Sr2AlGa4Ge3 (P-4m2); ML-r2SCAN; energy of formation: -0.34 eV per atom
RbMg4As3 (P4/mmm, #123); ML-r2SCAN; shear modulus: 19.1 GPa
F-43m ZnS(110) on C2/m Ca3V2O8(100); ML-r²SCAN+rVV10 with HSE06 band edges; valence offset (film less substrate): 2.16 eV
Rb2XeF6 (Cmce, #64), (100)-oriented surface; ML-r2SCAN; surface energy: 0.13 J/m²
amorphous Si64Ti36 oxynitride with 50% N; ML-r²SCAN with HSE06's shift (remark: a learned potential made the glass; this method failed a lab check); estimated Tauc gap: 3.38 eV
two-layer phosphorus; ML-r²SCAN+rVV10 (remark: this method failed a lab check); work of separation: 0.374 J/m²
amorphous Al60Bi40 oxynitride with 32% N; ML-r²SCAN+rVV10 (remark: a learned potential made the glass); formation energy: -1.96 eV/atom
Fm-3m CdF2(111) on P42/mnm MgF2(110), fit 2; ML-r²SCAN+rVV10 with HSE06 band edges; valence offset (film less substrate): 0.79 eV
Ni12Sc6TaTe12 (P21/m), (10-3) surface; ML-r2SCAN; adsorption energy of H by r2SCAN: -0.69 eV
Pd3Pt3Au8 (R-3m, #166); ML-r2SCAN; energy of formation: -0.02 eV per atom
amorphous Ge25Si9Se66; ML-r²SCAN+D3 (remark: a learned potential made the glass); formation energy: -0.23 eV/atom
Te2O3F2 (P-1, #2), C_O; ML-r²SCAN+rVV10 with HSE06 band edges (remark: further charges may be stable); transition level above valence band (+1/0): 2.40 eV